Neural-network predictions for materials that may not exist (not simulated directly).

[ML-r2SCAN+rVV10 with HSE06 band edges] monolayer ZrS3/Cu(110) interface (remark: this method failed a lab check): n-SBH = 0.22 eV